Approximate values from a learned model for real and hypothetical materials (not simulated directly)

| formula | symmetry | case | method | surface energy [J/m²] |
|---|---|---|---|---|
| TiSi | P213 | (110) surface | ML-r2SCAN meta-GGA | 1.55 |